These calculated values have been blurred a little, so none is exact.

The approximate r2SCAN meta-GGA result for the activation barrier for 3D migration (upper bound) of Fe hopping between interstitial positions in α-quartz GeO$_{2}$ (P3$_{1}$21, trigonal, triply positive, unpaired electrons: 5) is about 0.9 eV.
The entry for Be migration by the interstitial mechanism in HfZrO4 (Pc, ordered ferroelectric, charge +2) records the approximate r2SCAN meta-GGA activation barrier for 3D migration (upper bound) as about 2.86 eV.
According to approximate r2SCAN meta-GGA, the activation barrier for 3D migration (upper bound) for Li migration by the interstitial mechanism in InGaZnO4 (P2/m, ordered crystalline, charge +1) equals about 2.97 eV.
According to approximate r2SCAN meta-GGA, the activation barrier for 3D migration (upper bound) for Ga hopping between interstitial positions in ordered ferroelectric HfZrO$_{4}$ (Pc, monoclinic, triply positive) equals 3.4 eV.
For Mg hopping between interstitial positions in polar orthorhombic HfO$_{2}$ (Pca2$_{1}$, orthorhombic, doubly positive), we find the approximate r2SCAN meta-GGA activation barrier for 3D migration (upper bound) to be about 3.44 eV.
Result for Cu hopping between interstitial positions in polar orthorhombic HfO$_{2}$ (Pca2$_{1}$, orthorhombic, singly positive), approximate r2SCAN meta-GGA level, upper-bound estimate of the (0 1 0) in-plane migration energy barrier: about 1.8 eV.
Approximate r2SCAN meta-GGA | diffusion of O-site C via O vacancies in monoclinic HfO$_{2}$ (P2$_{1}$/c, monoclinic, net charge 0) | upper-bound estimate of the (1 0 0) in-plane migration energy barrier | about 3.0 eV
